Crystal & Space group & Method & Result \\
\hline
Sr2MgAsP & Cmc21 & ML-DFT-HSE06 & optical permittivity ε$_{opt}$ 7.04 \\
Ge$_3$O$_8$Re & P3$_2$21 & ML-DFT-r2SCAN & optical permittivity ε$_{opt}$ 3.46 \\
LiBaAlAs2 & C2/m & ML-DFT-r2SCAN & optical permittivity ε$_{opt}$ 8.3 \\
Rb2Ti6O13 & C2/m & ML-r2SCANh & optical permittivity ε$_{opt}$ 4.50 \\
CaFe2O4-type In$_2$O$_4$Sr & - & ML-DFT-HSE06 & optical permittivity ε$_{opt}$ 4.00 \\
BaMnSc2S5 & Pnma & ML-r2SCANh & optical permittivity ε$_{opt}$ 6.29 \\
Y2ZnTiO6 & P21/c & ML-DFT-HSE06 & optical permittivity ε$_{opt}$ 4.50 \\
SnPS & Pnma & ML-DFT-r2SCAN & ion-clamped dielectric constant (r²SCAN) 9.4 \\
Mn$_3$O$_{11}$PdSnY$_2$ & Cmm2 & ML-DFT-HSE06 & optical permittivity ε$_{opt}$ 5.72 \\
RbV$_2$CrF$_8$ (rubidium vanadium chromium fluoride) & P2$_1$ & ML-r2SCAN+U and HSE06 & optical permittivity ε$_{opt}$ 2.44 \\
Ag$_2$CuGaO$_4$ (silver copper gallium oxide) & P4/n & ML-DFT-HSE06 & optical permittivity ε$_{opt}$ 6.73 \\
NaAsS2 & P-1 & ML-DFT-r2SCAN & ion-clamped dielectric constant (r²SCAN) 5.37 \\
Cs4RbZr7Ti4Sb7O42 & P1 & ML-r2SCANh & optical permittivity ε$_{opt}$ 3.29 \\
AsBiO$_6$Sr$_2$ & C2/m & ML-DFT-HSE06 & optical permittivity ε$_{opt}$ 4.57 \\
KNaSe & Pnma & ML-r2SCAN and PBEsol & optical permittivity ε$_{opt}$ 3.98 \\
K$_2$CrO$_3$ (potassium chromium oxide) & C2/c & ML-PBEsol+U & optical permittivity ε$_{opt}$ 3.57 \\